Output of a DFT surrogate for materials that may not exist

- GeTe (R3m), Al on Ge's site, in the growth that favours it most: ML-r2SCAN+rVV10 with HSE06 band edges (remark: further charges may be stable) formation energy with Fermi level in mid gap 1.0 eV
- a-Y0.83Zr0.17O0.634N0.634: ML-r2SCAN+rVV10 (remark: a learned potential made the glass) formation energy -2.7 eV/atom
- orthorhombic Co2Si6Pd9Rh3 (Cmcm): ML-r2SCAN meta-GGA plasma frequency 2.8 eV
- amorphous As68W32 oxynitride with 45% N: ML-r2SCAN with HSE06's shift (remark: a learned potential made the glass; this method failed a lab check) predicted Tauc gap 2.8 eV
- rhombohedral Ba6SrZrB6O18 (R-3), Al atom occupying a Zr lattice site (Al_Zr): ML-r2SCAN with HSE06 band edges (remark: further charges may be stable) transition level above valence band (0/-1) 1.4 eV
- tetragonal ordered RbSr2.5Ca2.5 (I4_122): ML-r2SCAN meta-GGA bulk modulus 11 GPa
- tetragonal InCdHF6 (P4_2nm): ML-r2SCAN+U predicted band gap 4.7 eV
- tetragonal B12H8C21O3 (P-4b2): ML-r2SCAN+rVV10 hole mass 0.8 m_e